Calculated results with some random noise added

[approximate HSE06] GaSb (F-43m), interstitial Ca diffusion, zinc-blende, charge +2: migration barrier (in all three dimensions) = 1.87 eV
[approximate HSE06] HfO2 (P21/c), In migration by the interstitial mechanism, monoclinic, charge +1: migration barrier (within the (1 0 0) plane) = 2.25 eV
[approximate r2SCAN] rhombohedral LaAlO3, In_int with charge +1 (remark: r2SCAN's barrier changed by -0.31 eV from the smaller supercell to the larger, so it may not be converged in the cell's size): long-range migration barrier (within the (0 0 1) plane) = 1.2 eV
[approximate HSE06] TiO2 (P42/mnm), Ru migration by the interstitial mechanism, rutile, charge +4, unpaired electrons: 2 (remark: r2SCAN's barrier changed by -0.53 eV from the smaller supercell to the larger, so it may not be converged in the cell's size): migration energy (within the (0 0 1) plane) = 1.59 eV